Estimates for ideal, clean interfaces

With ML-predicted r2SCAN+rVV10, we obtain for cubic Fe$_4$N(111) on cubic Li(110) a work of separation of 2.33 J/m².